Estimated by a model fitted to DFT

{"compound": "wurtzite AlN", "system": "single Mn interstitial directly beside Co at an interstitial site", "method": "ML-HSE06", "binding energy (positive if they attract) (Fermi level at the conduction band's bottom) [eV]": 0.89}
{"compound": "theta-Al2O3", "space_group": "C2/m", "system": "nearest-neighbor pair of a Na atom at an interstitial site and Mn substituting for Al", "method": "surrogate HSE06", "binding energy when E_F lies at mid-gap [eV]": 0.79}